A fitted model's guesses for known or invented materials

a-In39Ge22Te31S8 was studied in ML-r²SCAN+rVV10 (remark: a learned potential made the glass), where its formation energy equals -0.16 eV/atom.

Co76Si16P8 metallic glass was studied in ML-r2SCAN (remark: a learned potential made the glass), where its formation energy equals -0.11 eV/atom.

a-Ti41Ta31N18H10 (density 2.433 g/cm³) was studied in ML-r²SCAN+rVV10 (remark: a learned potential made the glass), where its formation energy equals -0.50 eV/atom.

Fe65Al25Mo10 metallic glass was studied in ML-r2SCAN (remark: a learned potential made the glass), where its formation energy equals 0.04 eV/atom.